Properties predicted by machine learning for known or invented materials (not calculations)

With ML-DFT (r2SCAN), we obtain for a Ru$_{2}$B$_{3}$/β-Ga$_{2}$O$_{3}$(100) Schottky contact an areal energy density of the interface of 1.0 J/m^2.
Calculations on the (102) surface of Bi3Fe2SbO10 (P21) with ML-r2SCAN+U yield a VBM depth below vacuum of 5.8 eV.
With ML-r2SCAN with HSE06 band edges, we obtain for Cl$_{O}$ in CaO$_{7}$P$_{2}$Pd (No. 74) (in the growth limit that most favours this defect) (remark: further charges may be stable) an E$_{form}$ (E$_{F}$ at midgap) of 3.1 eV.
With ML-hybrid DFT (HSE06), we obtain for Lu$_{2}$O$_{5}$Ti (No. 63) a high-frequency dielectric constant of 3.8.
With ML-r2SCAN+rVV10, we obtain for Na3Ba2SrBiSb2 (Amm2) a predicted bandgap energy of 1.2 eV.
With ML-DFT (r2SCAN), we obtain for Sn3Cu2Br6 (I4/mmm) a K$_{0}$ of 24 GPa.
Calculations on monolayer PdSe2 on Pb(100) with ML-r2SCAN+rVV10 with HSE06 band edges (remark: this method failed a lab check) yield an E$_{c}$ − E$_{F}$ at the interface of 0.7 eV.
With ML-DFT (r2SCAN), we obtain for MgO$_{6}$PdY$_{2}$ (No. 16) (remark: without LO-TO splitting) a highest optical phonon frequency at Γ of 653 1/cm.
Calculations on a NbSn$_{2}$/O-terminated diamond(110) Schottky contact with ML-DFT (r2SCAN) yield an areal energy density of the interface of -1.2 J/m^2.
Calculations on the K(110)/rutile-structured ZnF$_{2}$(100) interface with ML-r2SCAN+rVV10 (remark: this method failed a lab check) yield a W$_{sep}$ of 0.9 J/m^2.
With ML-r2SCAN with HSE06 band edges, we obtain for N on O's site in HoSbO4 (I41/amd) (in the growth that favours it most) (remark: further charges may be stable) an E$_{form}$ (E$_{F}$ at midgap) of 3.8 eV.
Calculations on CaLa$_{2}$S$_{4}$ (No. 66) (300 K) with ML-DFT (r2SCAN) yield a lattice thermal conductivity κ$_{pure}$ of isotopically pure material of 1.8 W/mK.
With ML-hybrid DFT (HSE06), we obtain for As$_{4}$Mn (No. 2) a predicted bandgap energy of 0.1 eV.
Calculations on Br$_{S}$ in HfS$_{3}$ (No. 63) (in the growth limit that most favours this defect) with ML-r2SCAN+rVV10 with HSE06 band edges (remark: further charges may be stable) yield an E$_{form}$ (E$_{F}$ at midgap) of 1.3 eV.
With an ML model of a dielectric-dependent hybrid with spin–orbit coupling, we obtain for Ba0.5Pb0.5HfO3/Sr0.5Pb0.5SnO3 on PbSnO3(001) (remark: this method failed a lab check) a valence band offset of Ba$_{0.5}$Pb$_{0.5}$HfO$_{3}$ with respect to Sr$_{0.5}$Pb$_{0.5}$SnO$_{3}$ of 0.1 eV.
With ML-r2SCAN with HSE06 band edges, we obtain for Mn$_{Ca}$ in weberite Ca$_{2}$O$_{7}$Sb$_{2}$ (in the growth limit that most favours this defect) (remark: further charges may be stable) an E$_{form}$ (E$_{F}$ at midgap) of 0.2 eV.
Calculations on monolayer MoSSe (Se side down) on TiTe2 with ML-r2SCAN+rVV10 with HSE06 band edges (remark: this method failed a lab check) yield an E$_{c}$ − E$_{F}$ at the interface of 1.3 eV.
Calculations on Ba2BiCoO5 (Ama2) with ML-r2SCAN+U yield a predicted bandgap energy of 1.6 eV.
Calculations on the Ga(010)/spinel-structured MgAl$_{2}$O$_{4}$(001) interface with ML-r2SCAN+rVV10 (remark: this method failed a lab check) yield a W$_{sep}$ of 0.4 J/m^2.
With an ML model of a dielectric-dependent hybrid with spin–orbit coupling, we obtain for the KTa$_{0.25}$Sb$_{0.75}$O$_{3}$/KTa$_{0.5}$Sb$_{0.5}$O$_{3}$ heterojunction on KNb$_{0.5}$Sb$_{0.5}$O$_{3}$(001) (remark: this method failed a lab check) a conduction band offset of KTa$_{0.5}$Sb$_{0.5}$O$_{3}$ with respect to KTa$_{0.25}$Sb$_{0.75}$O$_{3}$ of 1.9 eV.
Calculations on monolayer Sb2Te3 on NbSe2 with ML-r2SCAN+rVV10 with HSE06 band edges (remark: this method failed a lab check) yield an E$_{c}$ − E$_{F}$ at the interface of 0.6 eV.
Calculations on NaY2B2C5 (I4/mcm) with ML-DFT (r2SCAN) yield a bulk resistivity at room temperature of 31 μΩ-cm.
With ML-DFT (r2SCAN), we obtain for Ag$_{3}$Ca$_{6}$Cu$_{21}$S$_{20}$Sr$_{2}$ (No. 81) a K$_{0}$ of 74 GPa.
Calculations on amorphous La51Ba49 oxide with ML-r2SCAN with HSE06's shift (remark: a learned potential made the glass; this method failed a lab check) yield a predicted optical gap E$_{opt}$ from Tauc extrapolation of 4.2 eV.